However they are worded, all statements below give machine-learned estimates of the named method's results, not calculations or measurements. Some random noise has been added.

At the surrogate r2SCAN level, the energy of segregation (dopant at the optimal interface site minus dopant in the semiconductor) for the Ru_i defect at the plane of contact between TaAl3 and Si(001) (remark: an idealized interface) is -2.1 eV.
The surrogate r2SCAN number for the dopant segregation energy of Hf2Ga3 on Ge(111) with an interstitial W atom at the interface (remark: an idealized interface) is about -3.07 eV.
Using surrogate r2SCAN, we find that the segregation energy (dopant energy at the best interface site minus that inside the semiconductor) for the Mn interstitial at the interface of Ge(110) with an overlayer of NbSi2 (CrSi2 type) (remark: an idealized interface) is -3.20 eV.
Our surrogate HSE06 estimate of the pair binding energy (neutral charge states, negative if unbound) for the Zn monovacancy and substitutional Si on the Zn site on neighbouring sites in ZnSe (F-43m) is about 3.6 eV.
Checked the surrogate HSE06 interstitial-to-cluster binding energy for an extra Zr atom between lattice sites held at the SV complex in silicon (remark: all defects neutral) and got about 2.9 eV.
For Sn(100)/Mo2B(101) (CuAl2 structure) with O at an areal density of 8.3 nm^-2 between film and substrate (remark: not checked against measurements), surrogate r2SCAN gives the relaxed film-substrate work of separation as 0.6 J/m2.
Q: What is the surrogate r2SCAN relaxed interfacial work of separation for Cd(0001)/LiNbO3(11-20) (lithium niobate structure) with 9.8 atoms/nm² of Cl between film and substrate (remark: not checked against measurements)? A: about 0.4 J/m².
Turning to the Zr interstitial at the interface that SiGe(110) forms with Ir (remark: an idealized interface), the surrogate r2SCAN segregation energy (dopant energy at the best interface site minus that inside the semiconductor) amounts to -3.81 eV.
Surrogate r2SCAN | Cr(110) bonded to TaN-ended TaN(11-21) (ε-TaN structure) with a sheet density of 1.4e15 P atoms per cm² in between (remark: not checked against measurements) | relaxed interfacial work of separation | 2.1 J/m2
For the nearest-neighbour configuration of one H atom in an interstitial position and one F atom in place of a host O atom in Sc2O3 (Ia-3), the binding energy (drop in energy from two distant neutral defects to one neutral pair) at the surrogate HSE06 level of theory is about 0.2 eV.
